Machine-learning estimates for known or invented materials (not simulated directly):

We ran ML-r2SCAN+rVV10 with HSE06 band edges on Pt(111) on ZrO2-ended BaZrO3(001) (cubic perovskite structure) and found that its φ<sub>Bn</sub> is 2.50 eV.

When WMn4Al3 (P4/mmm) is calculated with ML-r²SCAN, the incompressibility is 115 GPa.

We ran ML-r2SCAN+rVV10 on Na<sub>2</sub>MnNpSe<sub>4</sub>(100) (P2/m, No. 10) (from the bulk band edges) and found that its valence band maximum below the vacuum level is 4.24 eV.

We ran ML-r2SCAN on a learned potential's paths on Mg migration by the interstitial mechanism in Mg2NbO4 (P4122) (charge: 2, path: the easiest) and found that its migration energy barrier is 0.42 eV.

We ran ML-HSE06 + spin-orbit coupling on the In<sub>x</sub>Ga<sub>1−x</sub>As (x = 0.5)/In<sub>x</sub>Al<sub>1−x</sub>As (x = 0.8125) heterojunction, coherently strained to (110)-oriented InAs (remark: this method failed a lab check) and found that its conduction-band offset (In<sub>0.8125</sub>Al<sub>0.1875</sub>As minus In<sub>0.5</sub>Ga<sub>0.5</sub>As) is 0.27 eV.

When the NbN (100)–ML ZrSe<sub>3</sub> interface is calculated with ML-r2SCAN+rVV10, the work per unit area to rigidly separate the interface is 2.18 J/m^2.

When La<sub>14</sub>Mg<sub>2</sub>ZnGa<sub>21</sub>P<sub>7</sub>(212) (Pnma, No. 62) is calculated with ML-r²SCAN, the work function Φ is 3.44 eV.

When the ZrO<sub>2</sub>–crystalline IrTiOs<sub>2</sub> interface is calculated with ML-r²SCAN (remark: a learned potential made the glass; this method failed a lab check), the gate electrode EWF is 4.39 eV.

We ran ML-r²SCAN on Sn<sub>4</sub>NiMn<sub>3</sub>O<sub>8</sub>(011) (C222, No. 21) and found that its specific surface energy is 0.49 J/m^2.

We ran ML-r2SCAN+U on Ba<sub>2</sub>SrPuO<sub>6</sub> (P2<sub>1</sub>/c, No. 14) (300 K) and found that its phonon thermal conductivity of the isotopically pure crystal is 1.48 W/m-K.

When orthorhombic scandium molybdate is calculated with ML-HSE06, the ε(0) is 8.6.

We ran ML-DD-RSH-CAM on interstitial O in LaP5O14 (C2/c) (remark: further charges may be stable) and found that its trap level E<sub>t</sub> − E<sub>v</sub> (+1/0) is 3.83 eV.

When the La<sub>x</sub>Bi<sub>1−x</sub>InO<sub>3</sub> (x = 0.5)/SrSnO<sub>3</sub> heterojunction, coherently strained to (001)-oriented Sr<sub>0.5</sub>Pb<sub>0.5</sub>Zr<sub>0.25</sub>Ti<sub>0.75</sub>O<sub>3</sub> is calculated with an ML model of a dielectric-dependent hybrid + spin-orbit coupling (remark: this method failed a lab check), the conduction-band offset (SrSnO<sub>3</sub> minus La<sub>0.5</sub>Bi<sub>0.5</sub>InO<sub>3</sub>) is -1.00 eV.

When CuGaAl<sub>2</sub>O<sub>5</sub>(11-20) (P3m1, No. 156) is calculated with ML-RPBE, the RPBE-calculated hydrogen adsorption energy ΔE_H* is 0.35 eV.

When Fm-3m Au(100) on P21/c TaON(11-1) is calculated with ML-r2SCAN+rVV10 (remark: this method failed a lab check), the work of separation (WoS) is 0.97 J/m^2.

When K<sub>3</sub>Sc<sub>3</sub>Cd<sub>7</sub>Hg<sub>2</sub>Te<sub>15</sub> (P-1, No. 2) is calculated with ML-r2SCAN+rVV10 (remark: without LO-TO splitting), the highest Γ-point phonon frequency is 242 1/cm.

We ran ML-LDA on VNi<sub>12</sub>Si<sub>3</sub>(100) (P4/mmm, No. 123) and found that its work function Φ is 4.99 eV.

When a-MgO-Al<sub>2</sub>O<sub>3</sub>-SiO<sub>2</sub> (molar ratio 56.6:20.5:22.9) is calculated with ML-HSE06 (remark: a learned potential made the glass), the estimated electronic gap counting tail states is 5.01 eV.

We ran ML-r²SCAN on the ZrO<sub>2</sub>–crystalline Zr<sub>3</sub>Nb interface, with 4.5 interfacial O atoms per nm² (remark: a learned potential made the glass; this method failed a lab check) and found that its gate electrode EWF is 3.56 eV.

When a Zn<sub>O</sub> center in Sr<sub>4</sub>Zn<sub>2</sub>TcO<sub>8</sub> (Cmcm, No. 63) (Δμ at the growth limit of lowest defect ΔH<sub>f</sub>) is calculated with ML-r2SCAN with HSE06 band edges (remark: further charges may be stable), the formation energy ΔE<sub>f</sub> with the Fermi level at the center of the bandgap is 3.44 eV.

When La15SnBiSe31 (P63) is calculated with ML-r2SCAN+rVV10 (remark: without LO-TO splitting), the highest Γ-point phonon frequency is 226 1/cm.

When amorphous As7Si6S78Se9 is calculated with an ML model of a learned potential, the specific mass is 2.25 g cm⁻³.

We ran ML-r2SCAN+U on WMoS<sub>6</sub>(102) (P2<sub>1</sub>, No. 4) and found that its valence band maximum below the vacuum level is 5.54 eV.

We ran ML-r2SCAN+rVV10 on the (102) surface of RuPdSb2 (P4/nmm) and found that its specific surface energy is 1.14 J/m^2.